Machine-learning estimates, not calculations

Within ML-predicted HSE06, a nearest-neighbor pair of an O_C substitution and Be at a C site in 3C-SiC (F-43m) is found to have an association energy for Be_C(-2) + O_C(+2) → Be_C–O_C(0) of 2.28 eV.
The first-neighbour pair formed by H at an interstitial site and Li at a site normally held by In in bixbyite In2O3 was studied in ML-predicted HSE06 (remark: shallow levels aren't counted), where its +1/0 charge-state transition energy above the VBM equals 0.7 eV.
Within ML-HSE06, Zr on the In sublattice directly beside the C_As substitutional defect in CuAu-I ordered InGaAs2 (an ordered alloy) is found to have a binding energy evaluated at mid-gap of 0.37 eV.
Si on Ge's site next to interstitial Fe in diamond-cubic Ge was studied in ML-estimated HSE06, where its binding energy (positive if they attract) (Si_Ge(0) + Fe_i(+1) → Si_Ge–Fe_i(+1)) equals 0.07 eV.
C on La's site next to interstitial Ni in hexagonal La2O3 (P-3m1) was studied in estimated HSE06, where its binding energy in the neutral charge state equals 1.83 eV.
The P_C-Te_C complex in C (Fd-3m) was studied in ML-estimated HSE06 (remark: shallow levels aren't counted), where its +3/+2 charge-state transition energy above the VBM equals 1.53 eV.
Within surrogate HSE06, a Be interstitial beside substitutional S on the O sublattice in HfZrO4 (Pc) (an ordered alloy) (remark: shallow levels aren't counted) is found to have a location of ε(+4/+2) above the valence band edge of 1.76 eV.
Within ML-predicted r2SCAN, mobile interstitial Al with charge +3 in ZnS (F-43m) (zinc-blende) is found to have an activation energy for migration of 1.58 eV.
The +3 state of interstitially diffusing Br in GaN (wurtzite) was studied in ML-predicted r2SCAN, where its migration barrier equals 1.45 eV.
Within surrogate r2SCAN, Zr(i) in the +2 charge state in zinc-blende BAs is found to have a long-range migration barrier of 2.55 eV.
Within ML-estimated HSE06, the Si-on-Ga substitution and Re substituting for Ga on neighbouring sites in zinc-blende GaP is found to have a defect-pair binding energy for Re_Ga(-1) + Si_Ga(+1) → Re_Ga–Si_Ga(0) of 0.41 eV.
The first-neighbour pair formed by the Si-on-La substitution and one W atom in place of a host Al atom in rhombohedral LaAlO3 was studied in ML-HSE06, where its energy gain upon Si_La(-1) + W_Al(0) → Si_La–W_Al(-1) equals 1.04 eV.
The Si_W-V_S complex in 2H-WS2 (P63/mmc) was studied in ML-estimated HSE06, where its binding energy of the pair in charge state -2 equals 0.4 eV.
Within surrogate HSE06, Cu occupying one Zn site and Ag occupying one Zn site side by side in zinc-blende ZnTe is found to have a pair binding energy (Ag_Zn(0) + Cu_Zn(0) → Ag_Zn–Cu_Zn(0)) of 0.16 eV.
Within estimated HSE06, niobium migration by the vacancy mechanism in AlAs (F-43m) (zinc-blende, on Al's site, paired with a vacancy of Al, charge -1) is found to have an activation energy for migration of 2.03 eV.
A complex of substitutional Br on the O site and the Ti_Al substitutional defect at nearest-neighbour separation in alpha-Al2O3 was studied in surrogate HSE06, where its binding energy (positive if they attract) (Fermi level at the valence band's top) equals -0.55 eV.
Within ML-estimated HSE06, Nb on Sn's site next to interstitial Cl in rutile SnO2 (P42/mnm) is found to have a binding energy associated with Nb_Sn(+1) + Cl_i(+1) → Nb_Sn–Cl_i(+2) of -0.05 eV.
A vacant O site next to a Mn_i interstitial in polar orthorhombic HfO2 was studied in ML-estimated HSE06 (remark: shallow levels aren't counted), where its transition level above valence band (-1/-2) equals 5.33 eV.
Within estimated HSE06, substitutional Ge on the Zr sublattice beside Ag in place of one Zr atom in monoclinic ZrO2 (remark: shallow levels aren't counted) is found to have a thermodynamic -1/-2 level above the valence band of 1.85 eV.
Within ML-estimated HSE06, a single Sn atom replacing Si and the Mn_i defect on neighbouring sites in beta-Si3N4 (P63/m) is found to have a binding energy (positive if they attract) (Sn_Si(0) + Mn_i(+2) → Sn_Si–Mn_i(+2)) of 0.21 eV.
Within surrogate HSE06, the Ba_Y-Zr_Y pair in bixbyite Y2O3 is found to have a neutral complex dissociation energy of 4.78 eV.
The nearest-neighbour pair of one Zn atom in place of a host Mg atom and the Nb_Mg substitutional defect in MgO (Fm-3m) was studied in surrogate HSE06 (remark: shallow levels aren't counted), where its energy of the +2/+1 transition above the valence band top equals 3.72 eV.
Within ML-estimated HSE06, the nearest-neighbour configuration of a single P atom replacing Ga and a single Si atom replacing Ga in β-Ga2O3 is found to have a binding energy (positive if they attract) (P_Ga(+2) + Si_Ga(+1) → P_Ga–Si_Ga(+3)) of -0.48 eV.
Diffusing Lu interstitials with charge +1 in Y3Al5O12 (Ia-3d) (garnet) was studied in ML-HSE06, where its kinetic barrier to long-range diffusion equals 1.35 eV.
Be replacing a Si atom next to a Fe_i interstitial in alpha-quartz SiO2 (P3221) was studied in ML-HSE06, where its complex binding energy, Be_Si(-2) + Fe_i(+1) → Be_Si–Fe_i(-1) equals 3.33 eV.
Within ML-predicted HSE06, Zr substituting for Zn and a single Mg atom replacing Zn on neighbouring sites in wurtzite ZnO is found to have an association energy for Mg_Zn(0) + Zr_Zn(+2) → Mg_Zn–Zr_Zn(+2) of 0.02 eV.
The P_Hf-Mn_i complex in zircon-type HfSiO4 was studied in ML-estimated HSE06 (remark: shallow levels aren't counted), where its transition level below conduction band (+1/0) equals 3.45 eV.
The Cr interstitial in charge state +3 in zinc-blende GaAs was studied in estimated r2SCAN, where its migration barrier equals 1.31 eV.
Within estimated HSE06, the 1NN complex of a vacancy on the In sublattice with O on the P sublattice in zinc-blende InP is found to have a binding energy associated with O_P(+1) + v_In(-1) → O_P–v_In(0) of 1.54 eV.
Within ML-r2SCAN, Y on interstitial sites carrying total charge +3 in Sc2O3 (Ia-3) (bixbyite) is found to have an energy barrier for diffusion (excluding formation) of 2.12 eV.
Within ML-estimated HSE06, the nearest-neighbour pair of C at an interstitial site and an interstitial Ge atom in rutile GeO2 is found to have a binding energy in the neutral charge state of 2.75 eV.
Within ML-predicted r2SCAN, silver migration by the interstitial mechanism in ZrSiO4 (I41/amd) (zircon-type, charge +2) is found to have a migration barrier of 0.26 eV.